{"formula": "La2IrPdAs2O2", "sg": "P-4m2", "xc": "ML-r2SCAN", "sunlight absorbed by an opaque piece [%]": 58}
{"formula": "Na6ZrO5", "sg": "I4mm", "xc": "ML-r2SCAN", "distance to the next conduction band [eV]": 1.8}
{"formula": "RbSmSe2(10-14) grown on BaF2(111), lattice match 2", "xc": "ML-r2SCAN+rVV10", "shortest distance across [Å]": 2.3}
{"formula": "Zn2Ni9Au", "sg": "Pm-3m", "xc": "ML-r2SCAN", "bulk over shear modulus": 2.4}
{"formula": "MnGeO4", "sg": "I-4m2", "xc": "ML-r2SCAN+U", "widest phonon gap [cm-1]": 31}
{"formula": "Zr2TiSi2", "sg": "P4/mbm", "xc": "ML-r2SCAN", "reflectance (450 nm) [%]": 46}
{"formula": "Ti4ZnTcN2", "sg": "P-6m2", "xc": "ML-r2SCAN", "interband ε2 (2 eV)": 23}
{"formula": "Au3NbTe4", "sg": "P-43m", "case": "Hf_Nb, in the growth that favours it most", "xc": "ML-r2SCAN+rVV10 with HSE06 band edges", "remark": "further charges may be stable", "formation energy with Fermi level at valence band top (charge -1) [eV]": 0.7}
{"formula": "K2NiF4", "sg": "R-3c", "xc": "ML-r2SCAN+U", "vibrational free energy (50 K) [meV/atom]": 41}
{"formula": "Sc2GeS5", "sg": "P21/c", "xc": "ML-r2SCAN+rVV10", "distance to the next valence band [eV]": 0.00}
{"formula": "CaMn2PN", "sg": "P-1", "xc": "ML-r2SCAN shifted to the HSE06 gap", "efficiency of an ideal solar cell 0.5 μm thick by direct absorption [%]": 27}
{"formula": "Hf7TiCu4B8", "sg": "P-1", "xc": "ML-r2SCAN", "least unscreened plasma energy over polarisations [eV]": 2.5}